Values estimated by a neural network for materials that may not exist

Formula & Theory & Remark & W_sep [J/m^2] \\
\hline
Al(100)/MgTiO₃(0001) & ML-r²SCAN+rVV10 & this method failed a lab check & 0.72 \\
GaAs(110)/rhombohedral LaAlO₃(112̄0) & ML-r²SCAN+rVV10 & this method failed a lab check & 1.20 \\
GaAs(100)/SnTe(111) & ML-r²SCAN+rVV10 & this method failed a lab check & 0.75 \\
P4/mmm TiAlN2(001) [rock salt (100)] on Fm-3m NaI(100) & ML-r²SCAN+rVV10 & this method failed a lab check & 0.37 \\
C2/m CuAl(001) on Pm-3m CsBr(110) & ML-r²SCAN+rVV10 & this method failed a lab check & 0.54 \\
CaAl₄O₇(110)/KNdTe₂(0001), lattice match 3 & ML-r²SCAN+rVV10 & this method failed a lab check & 0.70 \\
LaP(100)/Bi₂S₃(100) & ML-r²SCAN+rVV10 & this method failed a lab check & 0.56 \\
CuSe₂(010)/cubic TaN(100) & ML-r²SCAN+rVV10 & this method failed a lab check & 1.92 \\
KZnF₃(110)/Nb₂AlC(0001) & ML-r²SCAN+rVV10 & this method failed a lab check & 2.13 \\
P-3m1 Ta2C(10-10) on P63/mmc Zr(0001) & ML-r²SCAN+rVV10 & this method failed a lab check & 4.81 \\
Fm-3m Co2MnSi(110) on Cmce Ba5Sb4(100) & ML-r²SCAN+rVV10 & this method failed a lab check & 1.74 \\
Ti₃B₄(001)/AgScSe₂(101̄0) & ML-r²SCAN+rVV10 & this method failed a lab check & 1.97 \\
Fm-3m ScSe(100) on I4/mmm Rb2HgO2(001), fit 2 & ML-r²SCAN+rVV10 & this method failed a lab check & 0.23 \\
GeSe(100)/cubic GaN(111)A & ML-r²SCAN+rVV10 & this method failed a lab check & 1.81 \\
P63/mmc Zn(0001) on P-3m1 BaMg2P2(0001) & ML-r²SCAN+rVV10 & this method failed a lab check & 0.90 \\
LuMg(110)/CdP₂(110), lattice match 3 & ML-r²SCAN+rVV10 & this method failed a lab check & 1.96 \\
PdCu₃(100)/Li₃NbS₄(001) [C2/c] & ML-r²SCAN+rVV10 & this method failed a lab check & 1.28 \\
CsPbCl₃(110)/WSi₂(001) & ML-r²SCAN+rVV10 & this method failed a lab check & 0.63 \\
SnSe(100) [Pnma]/BAs(110) & ML-r²SCAN+rVV10 & this method failed a lab check & 0.53 \\
SrTiO₃(100)/Al₄CO₄(010) & ML-r²SCAN+rVV10 & this method failed a lab check & 1.26 \\
Pnma HfSi(210) on R-3 Zn2SiO4(11-20) & ML-r²SCAN+rVV10 & this method failed a lab check & 1.78 \\
PbSe(100)/Sb₂Te₃(0001) & ML-r²SCAN+rVV10 & this method failed a lab check & 0.38 \\
NiAl(110)/YNi₂(111), lattice match 2 & ML-r²SCAN+rVV10 & this method failed a lab check & 3.22 \\
Rb₂O(100)/K₃AuO(100) & ML-r²SCAN+rVV10 & this method failed a lab check & 0.43 \\